formula & symmetry & system & functional & remark & result \\
\hline
amorphous Y79Ge13Ba8 oxide & - & - & ML-r²SCAN with HSE06's shift & a learned potential made the glass; this method failed a lab check & predicted Tauc gap 5.02 eV \\
Ba2Sn3O8 & C2/m & - & ML-DFT (r2SCAN) & - & predicted band gap 2.91 eV \\
V$_{4}$SbS$_{8}$ & F$\bar{4}$3m & (110) slab & ML-DFT (r2SCAN) & - & surface energy 0.37 J/m2 \\
Er$_{3}$La$_{13}$O$_{24}$ & C2 & - & ML-hybrid DFT (HSE06) & - & electronic permittivity 3.74 \\
Bi(0001) on Sr-ended SrZrO3(101) (orthorhombic perovskite structure) & - & - & ML-r²SCAN+rVV10 & this method failed a lab check & work of separation 0.37 J/m² \\
CsTi$_{8}$Si$_{2}$C$_{3}$ & P2$_{1}$/c & - & ML-DFT (r2SCAN) & - & bulk modulus 81 GPa \\
Nb$_{5}$O$_{12}$F & Pmma & - & ML-hybrid DFT (HSE06) & - & electronic permittivity 5.08 \\
Cu2ReCl6 & P321 & - & ML-hybrid DFT (HSE06) & - & predicted band gap 2.26 eV \\
RhGa/4H-SiC(0001) contact & - & - & ML-DFT (r2SCAN) & - & interface energy 1.50 J/m² \\
non-crystalline Hf$_{3}$TiN$_{6}$ & - & - & ML-DFT (r2SCAN) & a learned potential made the glass; the modulus is about 15% above a fully relaxed glass's & Young's modulus 177 GPa \\
YMg$_{5}$CuSe$_{5}$S$_{2}$ & R32 & - & ML-r²SCAN+rVV10 & - & predicted band gap 1.95 eV \\
La$_{2}$CuGa$_{10}$ & I4/mmm & (112) slab & an ML model of the study of adsorption in HSE06 (starting from r²SCAN+rVV10's structures) & - & adsorption energy of S by HSE06 -1.30 eV \\
CaPdPtGa$_{5}$ & Imm2 & (010) slab & ML-DFT (r2SCAN) & - & work function 4.25 eV \\
Sc5Sn3 on β-Ga2O3(100) & - & - & ML-r²SCAN with HSE06 band edges & this method failed a lab check & electron barrier 0.05 eV \\
P$_{2}$Cs$_{5}$F$_{11}$ & C2/c & (021) slab & ML-r²SCAN+rVV10 & - & surface energy 0.24 J/m2 \\
Mg-terminated KMgF$_{3}$(001) (cubic perovskite type)/Au(001) interface & - & - & ML-r²SCAN+rVV10 with HSE06 band edges & - & electron barrier 5.30 eV \\
B1 LiF(100) on an orthorhombic BiInO$_{3}$(110) substrate & - & - & ML-r²SCAN+rVV10 with HSE06 band edges & - & valence offset (film less substrate) -3.16 eV \\
Y$_{2}$TiO$_{5}$ & Pnma & nitrogen-on-oxygen substitution (NO) & ML-r²SCAN with HSE06 band edges & further charges may be stable & transition level above valence band (0/-1) 2.10 eV \\
BaCuMnSe$_{3}$ & R3 & - & ML-DFT (r2SCAN) & - & predicted band gap 0.00 eV \\
film of Al$_{0.6}$Ge$_{0.4}$O$_{1.7}$ on 1L-WS$_{2}$ & - & - & ML-r²SCAN with hybrid band edges & a learned potential made the glass; this method failed a lab check & electron barrier 0.85 eV \\
CaYAl$_{6}$Ga$_{6}$Au$_{2}$ & P4mm & - & ML-DFT (r2SCAN) & - & plasma frequency 4.44 eV \\
Pa4CBr4N & R-3m & - & ML-hybrid DFT (HSE06) & - & predicted band gap 0.00 eV \\
Ta$_{4}$NbRh$_{5}$ & P4/mmm & (112) slab & ML-DFT (r2SCAN) & - & adsorption energy of Cl by r2SCAN -2.51 eV \\
Zr$_{4}$Pt$_{4}$C$_{12}$Se$_{15}$S$_{5}$ & P$\bar{6}$2m & (11$\bar{2}$1) slab & ML-DFT (r2SCAN) & - & work function 5.16 eV \\